Predictions of a model fitted to DFT for known or invented materials:

[ML-r2SCAN+rVV10] amorphous Zn73Cu14Ge13 oxide (remark: a learned potential made the glass): formation energy = -1.55 eV/atom
[ML-r2SCAN meta-GGA] amorphous W37Si49P14 (remark: a learned potential made the glass): formation energy = 0.07 eV/atom
[ML-r2SCAN meta-GGA] amorphous Ca0.46Nb0.15P0.39 (remark: a learned potential made the glass): formation energy = -0.72 eV/atom
[ML-r2SCAN+rVV10] amorphous Ca0.59B0.41O1.205 (remark: a learned potential made the glass): formation energy = -3.06 eV/atom
[ML-r2SCAN+rVV10] amorphous Hf77Sr23 oxide (remark: a learned potential made the glass): formation energy = -3.68 eV/atom
[ML-r2SCAN+rVV10] amorphous NaSiOxNy (Na:Si = 53:47, O:N = 45:55) (remark: a learned potential made the glass): formation energy = -1.71 eV/atom
[ML-r2SCAN+rVV10] amorphous Si69Ca17Zr14 oxide (remark: a learned potential made the glass): formation energy = -3.14 eV/atom
[ML-r2SCAN meta-GGA] amorphous W0.09Mo0.06Si0.71B0.14 (remark: a learned potential made the glass): formation energy = 0.26 eV/atom